Rough figures, taken from calculations and perturbed at random

[approximate HSE06] 4H-SiC (space group P63mc), C on Si's site next to Ga on Si's site: binding energy (positive if they attract) (C_Si(0) + Ga_Si(-1) → C_Si–Ga_Si(-1)) = -0.21 eV
[approximate HSE06] monoclinic Ga2O3, S substituting for O directly beside Ti on the Ga sublattice: +3/+1 level relative to the VBM = 1.48 eV